These notes report only estimates from a machine-learned model of what the named methods would give, not calculations or measurements. Some random noise has been added.

Property: relaxed work of separation; system: an interface holding Si at a dose of 5.4e14 cm^-2 between Sb(0001) and TaSi2(10-11) (remark: this method has passed no lab check, and failed one on pairs that react); surrogate r2SCAN+rVV10 value: 0.7 J/m².
Based on surrogate r2SCAN meta-GGA, the interface segregation energy (lowest-energy interface site minus semiconductor bulk site) for the C_Si substitutional defect at the interface of EuSi2 (ThSi2 type) on Si(110) (remark: an idealized interface) is estimated at about -1.5 eV.
For reference, the surrogate HSE06 hybrid DFT binding energy (positive if they attract) (between neutral defects) for interstitial Al next to interstitial F in tetragonal SrTiO3 (I4/mcm) is 4.2 eV.
The surrogate HSE06 hybrid DFT value of the complex binding energy (neutral pair from neutral constituents, positive = bound) for substitutional phosphorus on the boron site neighboring substitutional silicon on the arsenic site in cubic boron arsenide is about 2.73 eV.
The surrogate r2SCAN meta-GGA number for the relaxed adhesion energy (work per area to split the interface, minimized over which surface keeps the impurity) of Zn(0001)/rutile-type TiO2(110) with an amount of B equivalent to 0.38 ML between film and substrate (remark: not checked against measurements) is about 0.7 J/m².
When an overlayer of Pd(111) on ZnO(10-10) with Mg impurities at 4.0e14 cm⁻² at the buried interface (remark: not checked against measurements) is treated with surrogate r2SCAN meta-GGA, the interfacial work of separation is 1.9 J/m².
In surrogate HSE06 hybrid DFT, the complex binding energy for neutral defects (> 0 is attractive) associated with Sb on O's site next to interstitial Zr in ceria (CeO2) (Fm-3m) is 1.6 eV.
The surrogate r2SCAN meta-GGA interface segregation energy (lowest-energy interface site minus semiconductor bulk site) for a single As atom replacing Ge placed at the ZrRu-on-Ge(110) interface (remark: an idealized interface) is -1.9 eV.
The surrogate HSE06 hybrid DFT number for the binding energy E_b (positive means attraction) for neutral defects of a nitrogen–gold defect pair (N_Si–Au_Si) in diamond cubic Si (Fd3̄m) is about 1.7 eV.
With the surrogate r2SCAN+rVV10 functional, the relaxed film-substrate work of separation for TiAl(101)/Hf-ended SrHfO3(101) with a sheet density of 1.4e15 C atoms per cm² between film and substrate (remark: this method failed a lab check: a work of adhesion's change between two substrates) works out to 1.0 J/m².
The association energy (positive means attraction) for neutral defects that surrogate HSE06 hybrid DFT assigns to the iron–carbon complex (Fe(i)–C(O)) in cubic Sc2O3 (Ia-3) is about 4.87 eV.
With exchange and correlation described by surrogate HSE06 hybrid DFT, the E$_{bind}$ (positive means attraction) for neutral defects for Ni on Al's site next to Ta on Al's site in theta-Al2O3 (C2/m) is 1.4 eV.
The entry for one Al atom in an interstitial position at an interface site in the Bi (arsenic type)/Si(100) stack (remark: an idealized interface) records the surrogate r2SCAN meta-GGA energy of segregation (dopant at the optimal interface site minus dopant in the semiconductor) as -1.5 eV.
